These calculated values have been blurred a little, so none is exact.

Entry for Zn0.9375Mg0.0625Se/CdSe on InP(001): approximate HSE06+SOC conduction band offset of CdSe with respect to Zn₀.₉₃₇₅Mg₀.₀₆₂₅Se = about -0.8 eV.
The conduction band offset of AlAs₀.₁₈₇₅P₀.₈₁₂₅ with respect to In₀.₀₆₂₅Al₀.₉₃₇₅As that approximate HSE06+SOC assigns to the InₓAl₁₋ₓAs (x = 0.0625)/AlAs₁₋ₓPₓ (x = 0.8125) interface on GaAs(001) is about -0.46 eV.
For In0.6875Ga0.3125As0.0625P0.9375/In0.4375Ga0.5625P on GaAs(001), we find the approximate HSE06+SOC conduction band offset of In₀.₄₃₇₅Ga₀.₅₆₂₅P with respect to In₀.₆₈₇₅Ga₀.₃₁₂₅As₀.₀₆₂₅P₀.₉₃₇₅ to be 0.27 eV.
The approximate HSE06+SOC result for the conduction band offset of InP with respect to In₀.₆₂₅Al₀.₃₇₅As of the InₓAl₁₋ₓAs (x = 0.625)/InP interface on In₀.₄₃₇₅Ga₀.₅₆₂₅As(001) is about -0.22 eV.
Checked the approximate HSE06+SOC conduction band offset of Si₀.₉₆₈₇₅Sn₀.₀₃₁₂₅ with respect to Ge for the Ge/Si₁₋ₓSnₓ (x = 0.03125) interface on Si₀.₅Ge₀.₅(001) and got -0.4 eV.
For reference, the approximate dielectric-dependent hybrid+SOC conduction band offset of BaTiO₃ with respect to Ba₀.₅Pb₀.₅TiO₃ for the BaₓPb₁₋ₓTiO₃ (x = 0.5)/BaTiO₃ interface on Ca₀.₅Pb₀.₅HfO₃(001) (remark: this method failed a lab check: barrier for electrons) is -0.1 eV.
We report the approximate HSE06+SOC conduction band offset of In₀.₁₈₇₅Al₀.₈₁₂₅As with respect to GaAs₀.₆₈₇₅Sb₀.₃₁₂₅ for GaAs0.6875Sb0.3125/In0.1875Al0.8125As on GaAs0.6875Sb0.3125(001) as about 0.02 eV.
For the CdS/ZnₓCd₁₋ₓSe (x = 0.6875) interface on Zn₀.₆₈₇₅Cd₀.₃₁₂₅Se(001), the conduction band offset of Zn₀.₆₈₇₅Cd₀.₃₁₂₅Se with respect to CdS expected from approximate HSE06+SOC is about 0.41 eV.
The value we adopt for the approximate HSE06+SOC conduction band offset of In₀.₅Al₀.₅As₀.₉₃₇₅Sb₀.₀₆₂₅ with respect to In₀.₃₇₅Ga₀.₆₂₅As₀.₆₈₇₅Sb₀.₃₁₂₅ of the In₀.₃₇₅Ga₀.₆₂₅As₀.₆₈₇₅Sb₀.₃₁₂₅/In₀.₅Al₀.₅As₀.₉₃₇₅Sb₀.₀₆₂₅ interface on InP(110) is 0.17 eV.
For the ZnS₁₋ₓTeₓ (x = 0.75)/Hg₀.₆₂₅Cd₀.₃₇₅S₀.₇₅Se₀.₂₅ interface on InP(001), the conduction band offset of Hg₀.₆₂₅Cd₀.₃₇₅S₀.₇₅Se₀.₂₅ with respect to ZnS₀.₂₅Te₀.₇₅ at the approximate HSE06+SOC level of theory is about -1.90 eV.
Modelling In0.375Al0.3125Ga0.3125As/InP on InP(110) with approximate HSE06+SOC, one finds that the conduction band offset of InP with respect to In₀.₃₇₅Al₀.₃₁₂₅Ga₀.₃₁₂₅As is -0.17 eV.
The conduction band offset of PbTiO₃ with respect to KTa₀.₇₅Nb₀.₂₅O₃ that approximate dielectric-dependent hybrid+SOC assigns to the KTaₓNb₁₋ₓO₃ (x = 0.75)/PbTiO₃ interface on KTa₀.₇₅Nb₀.₂₅O₃(001) (remark: this method failed a lab check: barrier for electrons) is 0.14 eV.
Method: approximate HSE06+SOC; property: conduction band offset of GaAs₀.₁₈₇₅P₀.₈₁₂₅ with respect to Al₀.₂₅Ga₀.₇₅As₀.₄₃₇₅P₀.₅₆₂₅; structure: Al0.25Ga0.75As0.4375P0.5625/GaAs0.1875P0.8125 on Al0.8125Ga0.1875P(001); value: about -0.06 eV.
According to approximate HSE06+SOC, the conduction band offset of InAs₀.₃₇₅P₀.₆₂₅ with respect to In₀.₇₅Ga₀.₂₅As for the InₓGa₁₋ₓAs (x = 0.75)/InAs₁₋ₓPₓ (x = 0.625) interface on InP₀.₈₁₂₅Sb₀.₁₈₇₅(001) equals about 0.1 eV.
The conduction band offset of In₀.₁₈₇₅Al₀.₇₅Ga₀.₀₆₂₅As with respect to GaAs for the GaAs/In₀.₁₈₇₅Al₀.₇₅Ga₀.₀₆₂₅As interface on GaAs(001), according to approximate HSE06+SOC, is 0.11 eV.
